A fitted model's guesses (not calculations):

With ML-r2SCAN meta-GGA, we obtain for the Al–Tb antisite pair in triclinic Tb3AlCo21Rh3 (P1) (charge: 0) an energy to exchange two nearby atoms of 1.09 eV.

With ML-r2SCAN+U, we obtain for Co and Mg on each other's sites in MgCo2(PO4)2 (P1) (charge: 0) an energy to exchange two nearby atoms of 0.14 eV.